Estimated by a model fitted to DFT

1. monoclinic zirconia, complex formed by La substituting for Zr and Cd substituting for Zr: ML-predicted HSE06 binding energy (positive if they attract) (Cd_Zr(+1) + La_Zr(+1) → Cd_Zr–La_Zr(+2)) 0.75 eV
2. β-silicon carbide, complex formed by an interstitial Ni atom and an interstitial K atom: ML-estimated HSE06 binding energy (positive if they attract) (K_i(+1) + Ni_i(0) → K_i–Ni_i(+1)) 0.24 eV
3. monoclinic HfO2 in P21/c, Mg on Hf's site next to Si on O's site: estimated HSE06 binding energy (positive if they attract) (Mg_Hf(-2) + Si_O(-2) → Mg_Hf–Si_O(-4)) -0.76 eV
4. alpha-Al2O3 in R-3c, C on O's site next to Sr on Al's site: ML-predicted HSE06 binding energy (positive if they attract) (between neutral defects) 3.24 eV
5. HfZrO<sub>4</sub> (HZO) in #7, complex formed by a Zr vacancy defect and Al substituting for Hf, atomically ordered alloy: estimated HSE06 binding energy (positive if they attract) (Al_Hf(-1) + v_Zr(-2) → Al_Hf–v_Zr(-3)) 0.52 eV
6. 2H-molybdenum disulfide in #194, complex formed by Ga substituting for Mo and F substituting for S: ML-predicted HSE06 binding energy (positive if they attract) (F_S(0) + Ga_Mo(-1) → F_S–Ga_Mo(-1)) 1.53 eV
7. 2H-aluminum nitride, complex formed by an interstitial Li atom and P substituting for Al: surrogate HSE06 binding energy (positive if they attract) (between neutral defects) 2.08 eV
8. 2H-tungsten diselenide, complex formed by a W vacancy defect and Al substituting for W: ML-estimated HSE06 binding energy (positive if they attract) (Al_W(-2) + v_W(-1) → Al_W–v_W(-3)) 0.54 eV
9. diamond cubic Si in Fd-3m, interstitial Cu next to interstitial Si: estimated HSE06 binding energy (positive if they attract) (Cu_i(0) + Si_i(-1) → Cu_i–Si_i(-1)) 1.59 eV
10. hafnon (hafnium silicate), complex formed by an interstitial Cl atom and Nb substituting for Hf: ML-estimated HSE06 binding energy (positive if they attract) (between neutral defects) 1.21 eV
11. zincite (zinc oxide), complex formed by an interstitial Li atom and Lu substituting for Zn: ML-estimated HSE06 binding energy (positive if they attract) (Fermi level at the valence band's top) -0.47 eV
12. ceria (CeO<sub>2</sub>) in #225, complex formed by Hf substituting for Ce and C substituting for O: estimated HSE06 binding energy (positive if they attract) (C_O(+2) + Hf_Ce(0) → C_O–Hf_Ce(+2)) 1 eV
13. hexagonal gallium nitride, complex formed by a Ga vacancy defect and Si substituting for N: estimated HSE06 binding energy (positive if they attract) (Si_N(+2) + v_Ga(+1) → Si_N–v_Ga(+3)) 7.11 eV
14. zinc-blende gallium arsenide, complex formed by an interstitial Cl atom and N substituting for As: estimated HSE06 binding energy (positive if they attract) (N_As(0) + Cl_i(+1) → N_As–Cl_i(+1)) 0.79 eV
15. beta-gallium oxide in #12, complex formed by an interstitial Ni atom and Sc substituting for Ga: ML-predicted HSE06 binding energy (positive if they attract) (between neutral defects) 0.19 eV
16. β-silicon nitride, complex formed by P substituting for Si and Hf substituting for Si: ML-HSE06 binding energy (positive if they attract) (Hf_Si(0) + P_Si(-1) → Hf_Si–P_Si(-1)) 1.05 eV
17. ZnTe in F-43m, Be on Zn's site next to Ta on Zn's site: surrogate HSE06 binding energy (positive if they attract) (Be_Zn(0) + Ta_Zn(0) → Be_Zn–Ta_Zn(0)) 0.11 eV
18. anatase TiO2 in I41/amd, Li on Ti's site next to P on Ti's site: estimated HSE06 binding energy (positive if they attract) (between neutral defects) 3.08 eV
19. cubic indium oxide, complex formed by an O vacancy defect and Na substituting for In: ML-HSE06 binding energy (positive if they attract) (Fermi level at mid-gap) 2.06 eV
20. sinoite (disilicon dinitride oxide), complex formed by Zr substituting for Si and an O-on-N antisite: ML-predicted HSE06 binding energy (positive if they attract) (O_N(-1) + Zr_Si(0) → O_N–Zr_Si(-1)) 1.51 eV
21. hexagonal germanium dioxide, complex formed by F substituting for O and Be substituting for Ge: surrogate HSE06 binding energy (positive if they attract) (Be_Ge(-2) + F_O(+1) → Be_Ge–F_O(-1)) 2.98 eV
22. cassiterite (tin dioxide), complex formed by Si substituting for Sn and In substituting for Sn: ML-estimated HSE06 binding energy (positive if they attract) (In_Sn(0) + Si_Sn(0) → In_Sn–Si_Sn(0)) 0.72 eV
23. diamond (carbon), complex formed by an interstitial F atom and a substitutional In impurity: ML-predicted HSE06 binding energy (positive if they attract) (In_C(0) + F_i(-1) → In_C–F_i(-1)) 1.22 eV
24. α-quartz silica, complex formed by interstitial O and an interstitial Be atom: ML-HSE06 binding energy (positive if they attract) (Be_i(0) + O_i(-1) → Be_i–O_i(-1)) 3.3 eV